BiZn3Te2 (01-13) (P-3m1) was studied in ML-r2SCAN+rVV10, where its vacuum work function equals 4.7 eV.

Within ML-DFT (r2SCAN), VMn5Al4 (P4/mmm) is found to have an estimated band gap Eg of 0.0 eV.

Within ML-DFT (r2SCAN), Hf0.6Sc0.4OxNy glass (N/(N+O) = 0.6) (remark: a learned potential made the glass) is found to have a static relative permittivity εr of 25.

ZnH2 (112) (P21/m) (from the bulk band edges) was studied in ML-hybrid DFT (HSE06), where its IP equals 6.7 eV.

Within ML-r2SCAN+rVV10, a WS2 (0001) [P63/mmc]/La2O3 (0001) [P-3m1] junction (remark: this method failed a lab check) is found to have a work of separation per unit area of 0.4 J/m2.

Within ML-DFT (r2SCAN), a crystalline Mo3HfN4/Al2O3 stack (remark: a learned potential made the glass; this method failed a lab check) is found to have an effective workfunction Φ_eff of 3.5 eV.

SrAl2C2 (P-3m1) was studied in ML-DFT (r2SCAN), where its optical permittivity ε_opt equals 8.

Within ML-r2SCAN+rVV10, AuCd-type MoPt (101) is found to have a surface energy per unit area of 3.1 J/m2.

Within ML-r2SCAN+rVV10 with HSE06 band edges, Li3As (0001) [P63/mmc] grown on ZrSe2 (0001) [P-3m1], fit 2 is found to have an Ev(Li3As) - Ev(ZrSe2) of 0.5 eV.

Ga35Ge22Te43 glass was studied in ML-hybrid DFT (HSE06) (remark: a learned potential made the glass), where its estimated electronic band gap ignoring tail states equals 1.7 eV.

LaRuIn (Pnma) was studied in ML-DFT (r2SCAN), where its Drude plasma frequency equals 2.9 eV.

Within ML-RPBE, the (010) surface of Gd2Ni2Ga (Cmmm) is found to have an energy of carbon adsorption with the revised Perdew–Burke–Ernzerhof (RPBE) functional of 2.2 eV.

Si0.56C0.19N0.25 glass (ρ = 2.938 g/cm³) was studied in ML-DFT (r2SCAN) (remark: a learned potential made the glass), where its static relative permittivity εr equals 13.

Within ML-DFT (r2SCAN), Zr3Co2Zn (110) (P4/mmm) is found to have a surface energy per unit area of 1.9 J/m2.

Within ML-r2SCAN+rVV10, R-3m PtCoO2(0001) on Pm-3m LaZn(110) (remark: this method failed a lab check) is found to have a work of separation per unit area of 5.4 J/m2.

AgInSiS4 (Imma) was studied in ML-DFT (r2SCAN), where its optical permittivity ε_opt equals 7.3.

Within ML-r2SCAN+rVV10, P2Se2S (001) (C2/m) (from the bulk band edges) is found to have an IP of 5.1 eV.

Within ML-r2SCAN+U, YTiO3 (Pnma) is found to have a mean linear CTE at room temperature of 8 10⁻⁶/K.

Within ML-DFT (r2SCAN), KRhO2 (P-3) is found to have an optical permittivity ε_opt of 5.7.

Within ML-DFT (r2SCAN), HfTa2C (110) (Cmmm) is found to have a surface energy per unit area of 2.7 J/m2.

Within ML-DFT (r2SCAN), the (010) surface of Y3Ti12P2N11 (Imm2) is found to have a r²SCAN adsorption energy of H of -0.8 eV.

Within ML-DFT (r2SCAN), the (Y_Pd + Pd_Y) defect complex in Y2Pd2Zn15 (R-3m) (charge: 0) is found to have a defect formation energy E_form of a closely spaced antisite pair of 2.0 eV.

Si0.34375Ge0.65625/Si0.15625Ge0.84375 on Si0.65625Ge0.34375(001) was studied in ML-HSE06 + SOC (remark: this method failed a lab check), where its Ev(Si0.34375Ge0.65625) - Ev(Si0.15625Ge0.84375) equals -0.2 eV.

a PtSc/HfSiO4 stack, with 4.5 interfacial O atoms per nm² was studied in ML-DFT (r2SCAN) (remark: a learned potential made the glass; this method failed a lab check), where its effective workfunction Φ_eff equals 4.2 eV.